| Formula | Space group | Method | Imaginary part of the dielectric constant due to interband transitions at 1 eV |
|---|---|---|---|
| Ba₂Ga₂Ni₃Ge₃Ir₃ | P4mm, #99 | ML-DFT (r2SCAN) | 29.5 |
| Y₂Ir₄CuAl₃ | P4̄m2, #115 | ML-DFT (r2SCAN) | 34.2 |
| Hf17Ta7Se42S5 | P4/mmm | ML-r2SCAN+rVV10 | 1.26 |
| Ba₂Au₃P | Pmm2, #25 | ML-DFT (r2SCAN) | 10.8 |